Estimated by a model fitted to DFT

* Pnma TiSi(001) on Pm-3m Ca3SnO(100): ML-estimated r²SCAN+rVV10 (remark: this method failed a lab check: work of separation) work of separation 1.27 J/m²
* tetragonal KrF2(112) on a tetragonal CaHI(001) substrate: ML-estimated r²SCAN+rVV10 work of separation 0.23 J/m²
* L21 Co2FeAl(100) on a rock-salt NaI(100) substrate: ML-estimated r²SCAN+rVV10 (remark: this method failed a lab check: work of separation) work of separation 0.79 J/m²
* P63/mmc WB2(0001) on P212121 GeF2(101): ML-estimated r²SCAN+rVV10 (remark: this method failed a lab check: work of separation) work of separation 1.61 J/m²